BiGa7Si8O28 (space group P1) / ML-DFT (r2SCAN) / mean κ$_{lat}$ at 300 K with no phonon–isotope scattering (r2SCAN phonon BTE): 5.1 W/(m·K)
amorphous Si46In22Cu19La13 oxide / ML-r2SCAN+rVV10 (remark: a learned potential made the glass) / Young's modulus: 79 GPa
LiCu (space group P-6m2), (10-10) surface / ML-r2SCAN+rVV10 / WF: 2.86 eV
Cs$_2$Cu$_2$ThSe$_4$ (space group C2/m) / ML-r2SCAN+rVV10 / CBM effective mass: 0.68 m_e